Estimates, from a fitted model

Columns: ML-estimated Debye temperature [K]; ML-estimated shear modulus [GPa]
Ce4NiSn: 167 19.0
SrFe2Ge2: 307 43.3
Ce3O4: 357 52
ScPd2Si0.04Sn0.96 [Fm-3m]: 274 39.1
Ag2Ga2SeO3: 252 25.2
Ta0.9Ru1.1: 298 84
LaGdTeSeO: 216 29.7
HfTaTiVZr: 197 35.6
BaK2S4Sn: 206 12.9
BaTa0.02P0.98Se3 [P21/c]: 175 13.1
Cs2Tb3HgAs3Se14: 169 13.8
Sr2FeGe2O7: 375 33.3
Nb2.32Ni10.68: 423 92
AlFO: 828 108
Ce4GeNi: 173 18.9
CdRu: 287 59
LaAgSn: 246 34.3
EuS2Al2: 312 35.2
CdIr: 248 61
SmHg: 170 23.9
BaTb0.3Ce0.6In0.1Se1.204S1.596: 229 24.2
Mo0.768Ti0.032B1.77C0.23: 792 188
KGdZnSe3: 195 16.9
CsMgN: 236 19.2